Machine-learning estimates, not calculations

| crystal | system | theory | remark | result |
|---|---|---|---|---|
| 4H-SiC | Pt on C's site next to Te on Si's site | surrogate HSE06 | shallow levels aren't counted | +2/+1 ionization level above the VBM 1.23 eV |
| α-GaN | Li on Ga's site next to P on Ga's site | ML-predicted HSE06 | - | binding energy for E_F pinned at mid-gap 2.12 eV |